Surrogate-model predictions

formula; method; remark; W_sep [J/m2]
P63/mmc Mg(0001) on P3121 GeO2(10-11); ML-estimated r²SCAN+rVV10; this method failed a lab check: work of separation; 2.32
P63/mmc Mg(10-10) on Fm-3m KCl(100); ML-estimated r²SCAN+rVV10; this method failed a lab check: work of separation; 0.21
P63mc CdSe(0001)A on F-43m AlSb(111)B; ML-estimated r²SCAN+rVV10; -; 1.61
Pm-3m NdCd(110) on F-43m ZnSe(110); ML-estimated r²SCAN+rVV10; this method failed a lab check: work of separation; 1.66
Li2Te (110) on LaGaO3 (001); ML-estimated r²SCAN+rVV10; -; 0.99
BaAg2 (121) on NiSb (10-11); ML-estimated r²SCAN+rVV10; -; 1.69
TaSi2 (10-11) on La2O2Se (0001); ML-estimated r²SCAN+rVV10; this method failed a lab check: work of separation; 1.29
hexagonal CdSe (11-20) on KAuO2 (011); ML-estimated r²SCAN+rVV10; -; 0.36
Pnma PtSi(011) on Fm-3m YSb(100); ML-estimated r²SCAN+rVV10; -; 1.35
Pnnm PtGe2(110) on Pnma SrHfO3(001); ML-estimated r²SCAN+rVV10; this method failed a lab check: work of separation; 1.28
Ni (111) on Ni3Sn4 (001); ML-estimated r²SCAN+rVV10; -; 3.21
BaTiF6 (01-12) on rhombohedral Ga2O3 (10-11); ML-estimated r²SCAN+rVV10; -; 0.72